compound; symmetry; case; theory; work function [eV]
Ca₃La₃YS₈; R3̄m; (101̄4) surface; ML-r²SCAN+rVV10; 2.5
Y₆CuAl₅; Cmmm; (131) surface; ML-r²SCAN+rVV10; 3.6